# Approximate values from a learned model for real and hypothetical materials

According to ML-DFT (r2SCAN), H16C7N7O4 (No. 4) has a compression modulus of 17.9 GPa.
According to ML-DFT (r2SCAN), the interface between crystalline Ti3HfC4 and a-HfSiO4 (remark: a learned potential made the glass; this method failed a lab check) has an effective work function of the metal on the dielectric of 4.95 eV.
At the ML-DFT (r2SCAN) level, C3Mo2Ti (No. 12) shows an intraband plasma frequency of 4.54 eV.
According to ML-DFT (r2SCAN), ordered MgTe0.25Se0.75 (No. 215) has an ε_elec from r2SCAN of 4.45.
At the ML-DFT (r2SCAN) level, LaAlTe3 (P-4m2) shows a static dielectric constant of 16.3.
At the ML-DFT (r2SCAN) level, a single Te ↔ V site swap in TeV3 (No. 121) (charge: 0) shows an antisite pair formation energy (nearby sites) of 3.13 eV.
At the ML-r2SCAN on a learned potential's paths level, oxygen vacancy (Va_O) diffusion in O12Sc6W (No. 148) (ion charge: -2, path: the easiest) shows an activation energy for migration of 1.08 eV.
At the ML-hybrid DFT (HSE06) level, glassy S18Sb13Si5Te64 (remark: a learned potential made the glass) shows a predicted Eg excluding tail states of 1.35 eV.
At the ML-DFT (r2SCAN) level, AlSiTc (No. 129) shows a formation energy from the elements of -0.64 eV atom⁻¹.
At the ML-DD-RSH-CAM level, a vacant oxygen site in GdOF (gadolinium oxyfluoride) (No. 14) (remark: further charges may be stable) shows a (+1/0) donor level above the valence band of 5.60 eV.
At the ML-hybrid DFT (HSE06) level, Be3(BO3)(TiO3)(OH) (P21) shows a predicted band gap of 5.35 eV.
According to ML-DFT (r2SCAN), non-crystalline Co18Fe62Nb14Zr6 (remark: a learned potential made the glass) has a gravimetric density of 8.00 g/cm³.
According to ML-hybrid DFT (HSE06), Sc2Mo3O12 (scandium molybdate) (No. 167) has a predicted band gap of 5.15 eV.
According to ML-r2SCAN+rVV10, Ca2FeGaO6 (P21/c) (remark: without LO-TO splitting) has a highest optical phonon frequency at Γ of 710 cm⁻¹.
At the ML-r2SCAN with HSE06 band edges level, a TiOs/Si(110) Schottky contact, with segregated H (remark: this method failed a lab check) shows a φBn of 0.37 eV.
At the ML-DFT (r2SCAN) level, the InK3O4P2Te2(11-20) surface (No. 156) shows a specific surface energy of 0.36 J m-2.